Estimates from a network trained on simulations for known or invented materials (not simulated directly)

formula & symmetry & case & theory & specific surface energy [J/m^2] \\
\hline
(001) Ti$_5$HgBi$_2$ surface & P4/mmm & - & ML-r²SCAN & 0.95 \\
C6Br6 & P21/c & (10-1) surface & ML-r2SCAN+rVV10 & 0.14 \\
(11$\bar{2}$2) CaIn$_3$Mg$_2$ surface & P6/mmm & - & ML-r²SCAN & 0.57 \\
(111) K$_2$NaMnSe$_2$Cl surface & Amm2 & - & ML-r2SCAN+rVV10 & 0.39 \\
CsGeBr$_3$ (cesium tribromogermanate) & Pm$\bar{3}$m & (211)-oriented surface & ML-r2SCAN+rVV10 & 0.22 \\
(021) Sc$_3$Pd$_2$Si$_4$ surface & C2/m & - & ML-r²SCAN & 1.49 \\
(001) Ce$_2$BC surface & C2/m & - & ML-vdW-DF3-opt2 & 0.63 \\
CdNb2O6 & P42/mnm & (001) surface & ML-r²SCAN & 1.05 \\
(10$\bar{1}$1) Sb$_3$Se$_2$ surface & P6$_3$/mmc & - & ML-r2SCAN+D4 & 0.28 \\
CaNi6In6 & Immm & (114) surface & ML-r²SCAN & 1.15 \\
(100) SrCdMg$_3$ surface & I$\bar{4}$m2 & - & ML-r²SCAN & 0.71 \\
(100) BaPb$_9$W$_{10}$Se$_{40}$ surface & I$\bar{4}$ & - & ML-r²SCAN & 0.15 \\